Surrogate-model predictions for known or invented materials

Calculations on C₁₄H₉BrF₂O₂ (P2₁) with ML-r2SCAN+rVV10 shifted to the HSE06 gap yield a direct-transition absorption onset at α = 1 × 10⁴ cm⁻¹ of 3.98 eV.

Calculations on PbCoTiO4(OH) (Pnma) with ML-r²SCAN yield an energy separation to the next valence band of the same spin of 0.013 eV.

Calculations on CaHfPt2 (Fm-3m) with ML-r²SCAN yield a net magnetic moment μ of 0.000 μB per atom.

Calculations on an oxygen-on-fluorine antisite (O(F)) in GdOF (P2₁/c) (in the growth limit that most favours this defect) with ML-r2SCAN with HSE06 band edges (remark: further charges may be stable) yield a formation energy (charge -1, Fermi level at VBM) of 2.45 eV.

With ML-r²SCAN, we obtain for Ti6BS5 (C2/m) a bare conduction-electron plasma energy E_p of 2.72 eV.

Calculations on Cu3Au(111) on TaB(111) (CrB structure) with ML-r2SCAN+rVV10 (remark: this method failed a lab check) yield a θ_c of 0 °.

Calculations on MgPNS₂ (Cmc2₁) with ML-r2SCAN+rVV10 yield a volume of 17.7 Å^3/atom.

With ML-r²SCAN, we obtain for SrCd3O4 (Imm2) (at 300 K) a percent of lattice heat conduction due to interband phonon tunneling of 3.4.